Q: What does ML-r²SCAN give for YbBO<sub>3</sub> (11-20) (space group P6<sub>3</sub>/m)?
A: The surface energy γ is 0.95 J/m².

Task: estimate the ML-r2SCAN+rVV10 result for Rb<sub>6</sub>Au<sub>2</sub>Te (0001) (space group R-3m).
Answer: surface energy γ 0.14 J/m²

Q: What does ML-r2SCAN+rVV10 give for Ca<sub>2</sub>Sn<sub>5</sub>Se<sub>8</sub> (201) (space group P4/mmm)?
A: The surface energy γ is 0.38 J/m².

Task: estimate the ML-r²SCAN result for C<sub>18</sub>H<sub>15</sub>N<sub>3</sub>O<sub>4</sub> (001) (space group P-1).
Answer: surface energy γ 0.06 J/m²